Predictions of a model fitted to DFT (not first-principles results).

ML-DFT-r2SCAN predicts that Mn3NiO [Pm-3m] has a vibrational free energy (200 K) of 27.1 meV/atom. ML-r2SCAN+rVV10 gives Ge8SeS3O4 [P-1] a vibrational free energy (200 K) of 21.3 meV/atom. ML-r2SCAN+rVV10 predicts that BiScSe3 [P21/m] has a vibrational free energy (200 K) of -8.0 meV/atom. ML-r2SCAN+U gives VSF3 [P21/c] a vibrational free energy (200 K) of 37.5 meV/atom. ML-DFT-r2SCAN gives ThGa4O8 [P42/mnm] a vibrational free energy (200 K) of 57.4 meV/atom. ML-DFT-r2SCAN predicts that Sr2GeO4 [Pnma] has a vibrational free energy (200 K) of 45.2 meV/atom. ML-DFT-r2SCAN gives ZrTiIn4S10 [P-1] a vibrational free energy (200 K) of 14.6 meV/atom. ML-DFT-r2SCAN gives Zr3Ti14P7Ru7N [P31m] a vibrational free energy (200 K) of 30.5 meV/atom. ML-DFT-r2SCAN gives cubic ScF3 a vibrational free energy (200 K) of 35.1 meV/atom. ML-r2SCAN+rVV10 predicts that PdC3N2H6S [P-1] has a vibrational free energy (200 K) of 188.9 meV/atom. ML-DFT-r2SCAN gives MoFe4Ge4 [I4/m] a vibrational free energy (200 K) of 14.4 meV/atom. ML-DFT-r2SCAN predicts that Na5Sr22TaAl7P25 [P1] has a vibrational free energy (200 K) of 11.8 meV/atom.